## R-3m Bi2Te2Se(0001) on P-31m SrSb2O6(10-11)
ML-r2SCAN+rVV10 with HSE06 band edges results
ΔE_c (Bi2Te2Se relative to SrSb2O6): -1.61 eV